crystal	space group	system	theory	remark	result
NiSe<sub>2</sub>	Pnnm	-	ML-r²SCAN+rVV10 and HSE06	-	optical refractive index 3.52
Bi2BPtH6	C2/c	-	ML-DFT-r2SCAN	-	cohesion energy 3.06 eV per atom
MgSbSiF9	R3c	(01-18) surface	ML-DFT-r2SCAN	-	estimated E<sub>g</sub>(surface) 5.24 eV
amorphous La<sub>0.73</sub>Te<sub>0.2</sub>Hf<sub>0.04</sub>Si<sub>0.03</sub>O<sub>1.64</sub>	-	-	ML-r²SCAN+rVV10	a learned potential made the glass	average bond length 2.378 Å
Ba3Pb3MgSe8	R-3m	-	ML-r²SCAN+rVV10	-	abs. cross section per particle volume (small sphere in water, 700–1350 nm) 2.82 μm²/μm³
PdLaSr<sub>2</sub>	P4/nmm	-	ML-r²SCAN+rVV10	-	cohesion energy 3.51 eV per atom
ordered SrMg<sub>0.5</sub>Zn<sub>1.5</sub>Al<sub>2</sub>	P-4m2	-	ML-DFT-r2SCAN	-	reflectivity at 633 nm 54.9 %
monoclinic zirconium trisulfide (001)/orthorhombic strontium zirconate (001)	-	-	ML-r²SCAN+rVV10	-	shortest interatomic distance across the interface 3.04 Å